All values below are estimates from a machine-learned model of what the named method would give, not calculations or measurements. Some random noise has been added.

For the Al/SiGe(100) interface with antimony on a host lattice site (remark: an idealized interface), the dopant segregation energy (positive if the dopant prefers the semiconductor interior to every interface site) at the estimated DFT (r2SCAN) level of theory is about -0.69 eV.
In the estimated DFT (r2SCAN) description of the chlorine interstitial at the boundary between SiGe(110) and a film of VGe$_{2}$ (remark: an idealized interface), the segregation energy (negative when the best interface site is more stable than a site inside the semiconductor) is about -1.7 eV.
Question: For interstitial chlorine at the interface between Ti$_{3}$Pd$_{5}$ (relaxed from COD 1522190) and Si(110) (remark: an idealized interface), what is the interfacial segregation energy (energy at the preferred interface site, taking the semiconductor interior as zero) in estimated DFT (r2SCAN)? Answer: -3.0 eV.
For substitutional tin at the interface between PtGe and Si(100) (remark: an idealized interface), the best-site segregation energy at the estimated DFT (r2SCAN) level of theory is 0.0 eV.
The estimated DFT (r2SCAN) result for the dopant segregation energy of the gold interstitial at the PdTe/Si(111) interface (remark: an idealized interface) is about -1.8 eV.
System: aluminum at an interstitial site at an interface site in the amorphous HfTiO$_{4}$/Si(100) stack (remark: an idealized interface; a learned potential made the glass); functional: estimated DFT (r2SCAN); solute segregation energy (energy with the dopant at its preferred interface site less that with it in the semiconductor): -4.0 eV.
With the estimated DFT (r2SCAN) functional, the minimum segregation energy (interface minus semiconductor interior, at the most favourable site) for interstitial iron at the Si(111) face beneath a layer of Au (remark: an idealized interface) works out to -1.85 eV.
According to estimated DFT (r2SCAN), the energy of segregation (dopant at the optimal interface site minus dopant in the semiconductor) for substitutional aluminum on the Si site at the junction of Er$_{5}$Si$_{3}$ and Si(111) (remark: an idealized interface) equals about -1.38 eV.
What does estimated DFT (r2SCAN) give for the dopant segregation energy (positive if the dopant prefers the semiconductor interior to every interface site) of interstitial nickel in the interfacial region of Nb$_{3}$Ge/Si(111) (remark: an idealized interface)? -1.93 eV.
Evaluating the interface segregation energy (referenced to the dopant inside the semiconductor, negative if the best interface site attracts it) for interstitial scandium at the interface between YSn$_{3}$ (relaxed from COD 4343790) and SiGe(100) (remark: an idealized interface) with estimated DFT (r2SCAN) gives -2.50 eV.
At the estimated DFT (r2SCAN) level, the segregation energy (minimum dopant energy over interface sites minus its energy within the semiconductor) for an interface between amorphous Y$_{2}$O$_{3}$ and SiGe(100) containing zinc at an interstitial site (remark: an idealized interface; a learned potential made the glass) is -1.81 eV.
Estimated DFT (r2SCAN) | substitutional tin on the Si site at the Ca$_{2}$N/Si(111) interface (remark: an idealized interface) | interfacial segregation energy (energy at the preferred interface site, taking the semiconductor interior as zero) | -0.5 eV
The estimated DFT (r2SCAN) segregation energy per atom (most stable interface position minus a position inside the semiconductor) for an extra cobalt atom between lattice sites at the boundary between Si(100) and a film of TiSb (remark: an idealized interface) is -2.3 eV.
The entry for an extra silver atom between lattice sites at the interface that Si(100) forms with Ti$_{3}$Sb (remark: an idealized interface) records the estimated DFT (r2SCAN) segregation energy (minimum dopant energy over interface sites minus its energy within the semiconductor) as about -1.6 eV.
Evaluating the interfacial segregation energy (energy at the preferred interface site, taking the semiconductor interior as zero) for interstitial gold at the interface that Ge(111) forms with WGe$_{2}$ (MoSi2 type) (remark: an idealized interface) with estimated DFT (r2SCAN) gives about -1.64 eV.
In the estimated DFT (r2SCAN) description of the boron-on-Si substitution at the junction of VGe$_{2}$ and SiGe(100) (remark: an idealized interface), the solute segregation energy (energy with the dopant at its preferred interface site less that with it in the semiconductor) is 0.09 eV.
Density functional theory with estimated DFT (r2SCAN) puts the interface segregation energy (lowest-energy interface site minus semiconductor bulk site) for tungsten at an interstitial site where IrSn (relaxed from COD 1522618) meets Si(100) (remark: an idealized interface) at about -2.4 eV.
For a substitutional tellurium atom at the interface that SiGe(100) forms with Re (remark: an idealized interface), estimated DFT (r2SCAN) gives the interface segregation energy (lowest-energy interface site minus semiconductor bulk site) as about -1.7 eV.
